Properties predicted by machine learning for known or invented materials:

Ta (100)/AlInAs$_2$ (001) [zincblende (100)]
functional: ML-r²SCAN+rVV10
remark: this method failed a lab check
work of interfacial separation: 2.7 J/m2